| compound | symmetry | case | functional | remark | result |
|---|---|---|---|---|---|
| monoclinic Na2Cu2PtS4 | C2/m | - | ML-r²SCAN | - | bulk elastic modulus 53 GPa |
| CoSi2 (110) (Fm-3m)/CdCl2 (0001) (R-3m) | - | - | ML-r2SCAN+rVV10 | this method failed a lab check | separation work 0.23 J/m^2 |
| rhombohedral LiAsF6 (lithium hexafluoroarsenate) | R-3 | 300 K | ML-r²SCAN | - | isotopically pure κ_ph 2.23 W/(m·K) |
| interface of ZnTe0.3125Se0.6875 with In0.625Al0.1875Ga0.1875As, strained to ZnSe (001) | - | - | ML-HSE06 + spin-orbit coupling | this method failed a lab check | band offset CBM(In0.625Al0.1875Ga0.1875As) − CBM(ZnSe0.6875Te0.3125) -0.52 eV |